formula & symmetry & system & method & result \\
\hline
zinc metasilicate & C2/c, monoclinic & neutral Si monovacancy, Si-rich & ML-r2SCAN & E_form 12.38 eV \\
orthorhombic lanthanum tantalate & - & (100) slab, from the bulk band edges & ML-HSE06 & valence band maximum below the vacuum level 6.77 eV \\
Na5Nb(PO4)6 & P1, triclinic & - & ML-r2SCAN+U & effective hole mass 20.1 m0 \\
Mg2Dy5S8 & I4/mmm & (101) surface & ML-r2SCAN & γ_surf 0.75 J m⁻² \\